{"formula": "fluorite-type AuGa2", "xc": "ML-PBEsol + spin-orbit coupling", "resistivity ρ at 300 K [μΩ cm]": 12}
{"formula": "Cu13Cs2 (113)", "sg": "P-1", "xc": "ML-DFT (r2SCAN)", "DFT-r2SCAN adsorption energy of atomic sulfur [eV]": -1.9}
{"formula": "Ra2AlSbO6", "sg": "Fm-3m", "xc": "ML-DFT (r2SCAN)", "hole mass [m_e]": 2.2}
{"formula": "ScPd2Ge2", "sg": "I4/mmm", "case": "paired Pd-on-Ge and Ge-on-Pd antisites, charge: 0", "xc": "ML-DFT (r2SCAN)", "close anti-site pair energy [eV]": 1.4}